formula; functional; remark; hole barrier from the first layer into the second [eV]
β-Al1.5In0.5O3/β-Al1.25Ga0.75O3 on β-Ga2O3(010); an ML model of a dielectric-dependent hybrid + SOC; this method failed a lab check; -0.2
AgSbO3/CaGe0.5Sn0.5O3 interface, coherently strained to (001)-oriented PbTiO3; an ML model of a dielectric-dependent hybrid + SOC; this method failed a lab check; 1.1
β-Ga1.25Al0.75O3/β-Al1.5In0.25Ga0.25O3 interface, coherently strained to (010)-oriented β-AlGaO3; an ML model of a dielectric-dependent hybrid + SOC; this method failed a lab check; 0.2
β-Ga1.75In0.25O3/β-Al0.25In0.25Ga1.5O3 interface, coherently strained to (001)-oriented β-Al1.25Ga0.75O3; an ML model of a dielectric-dependent hybrid + SOC; this method failed a lab check; 0.0
BaHf0.75Ti0.25O3/SrHfO3 on Sr0.5Pb0.5HfO3(001); an ML model of a dielectric-dependent hybrid + SOC; this method failed a lab check; 0.3
β-Ga1.75In0.25O3/β-Ga0.5Al1.5O3 interface, coherently strained to (−201)-oriented β-Al0.75In0.5Ga0.75O3; an ML model of a dielectric-dependent hybrid + SOC; this method failed a lab check; 0.4
SrSnO3/Ba0.5Ca0.5Zr0.75Ge0.25O3 interface, coherently strained to (001)-oriented Ba0.5Pb0.5HfO3; an ML model of a dielectric-dependent hybrid + SOC; this method failed a lab check; -0.2
YScO3/Ba0.5Sr0.5TiO3 on Ba0.5Sr0.5TiO3(001); an ML model of a dielectric-dependent hybrid + SOC; this method failed a lab check; -0.3
NaNbO3/AgTaO3 interface, coherently strained to (001)-oriented Ba0.5Ca0.5HfO3; an ML model of a dielectric-dependent hybrid + SOC; this method failed a lab check; -0.2
KNbO3/Ag0.5K0.5TaO3 interface, coherently strained to (001)-oriented NaNbS3; an ML model of a dielectric-dependent hybrid + SOC; this method failed a lab check; -0.3
KSb0.75Ta0.25O3/CaHfO3 interface, coherently strained to (001)-oriented SrZrO3; an ML model of a dielectric-dependent hybrid + SOC; this method failed a lab check; 0.1
β-In0.5Ga1.5O3/β-Al0.5In0.5GaO3 on β-Al0.75In0.5Ga0.75O3(010); an ML model of a dielectric-dependent hybrid + SOC; this method failed a lab check; -0.2
Ba0.5Sr0.5Zr0.25Ge0.75O3/SrTiO3 interface, coherently strained to (001)-oriented SrHfO3; an ML model of a dielectric-dependent hybrid + SOC; this method failed a lab check; -0.3
Pb0.5Ba0.5SnO3/Pb0.5Sr0.5HfO3 interface, coherently strained to (001)-oriented BaHf0.25Ti0.75O3; an ML model of a dielectric-dependent hybrid + SOC; this method failed a lab check; -0.8
Pb0.5Ba0.5SnO3/SrSnO3 interface, coherently strained to (001)-oriented CaHfO3; an ML model of a dielectric-dependent hybrid + SOC; this method failed a lab check; 0.8
SrHf0.25Ge0.75O3/SrHf0.25Sn0.75O3 on LSAT(001); an ML model of a dielectric-dependent hybrid + SOC; this method failed a lab check; 0.6